Crystal & Space group & System & Functional & Result \\
\hline
Li10Ca2O7 & P-3m1 & at 300 K & ML-DFT-r2SCAN & isotopically pure lattice thermal conductivity 6.2 W/(m K) \\
ordered MgTe0.75Se0.25 & P-4m2 & - & ML-r2SCAN+rVV10 & mean lattice thermal conductivity with one isotope of each element at 300 K by the Boltzmann equation in r2SCAN 11.0 W/(m K) \\
C7H4N3OTl & P-1 & at 300 K & ML-r2SCAN+rVV10 & isotopically pure lattice thermal conductivity 0.93 W/(m K) \\
LiSi2As3 & Cmc21 & temperature: 300 & ML-r2SCAN+rVV10 & mean lattice thermal conductivity with one isotope of each element at 300 K by the Boltzmann equation in r2SCAN 14.6 W/(m K) \\